{"compound": "C18H12P2O4Sr", "space_group": "P-1, #2", "method": "ML-r2SCAN+rVV10", "me* [m_e]": 6}
{"compound": "CrHgMgF6", "space_group": "P-31c, #163", "method": "ML-r2SCAN+U", "me* [m_e]": 1.1}
{"compound": "Cr2Na2GeSe6", "space_group": "C2/m, #12", "method": "ML-r²SCAN", "me* [m_e]": 1.5}
{"compound": "YTlLiBr5", "space_group": "C2/c, #15", "method": "ML-r2SCAN+rVV10", "me* [m_e]": 1.4}
{"compound": "Fe4YSrO7", "space_group": "P21, #4", "method": "ML-r2SCAN+U", "me* [m_e]": 21}
{"compound": "Li3GdAs2", "space_group": "P-3m1", "method": "ML-r²SCAN", "me* [m_e]": 0.4}
{"compound": "LuPO4 (lutetium(III) phosphate)", "space_group": "Cmcm, #63", "method": "ML-r²SCAN", "me* [m_e]": 0.5}
{"compound": "Sn6Bi2Se9", "space_group": "Cmcm, #63", "method": "ML-r2SCAN+rVV10", "me* [m_e]": 0.22}
{"compound": "Sr4YClO8", "space_group": "P3m1", "method": "ML-r²SCAN", "me* [m_e]": 0.9}
{"compound": "C11H15N5O3As", "space_group": "P21, #4", "method": "ML-r2SCAN+rVV10", "me* [m_e]": 9}
{"compound": "Dy2O2Se", "space_group": "P63/mmc, #194", "method": "ML-r²SCAN", "me* [m_e]": 0.6}
{"compound": "PbRb6Br8", "space_group": "R-3, #148", "method": "ML-r2SCAN+rVV10", "me* [m_e]": 2.5}
{"compound": "Cd5Se4S", "space_group": "Imm2", "method": "ML-r2SCAN+rVV10", "me* [m_e]": 0.11}
{"compound": "Y2Zr3TlS3N3O3", "space_group": "P-1", "method": "ML-r²SCAN", "me* [m_e]": 1.1}
{"compound": "RbClO4 (rubidium perchlorate)", "space_group": "P63mc, #186", "method": "ML-r2SCAN+rVV10", "me* [m_e]": 0.6}
{"compound": "Hf6BrN6ClO2", "space_group": "P21", "method": "ML-r²SCAN", "me* [m_e]": 1.0}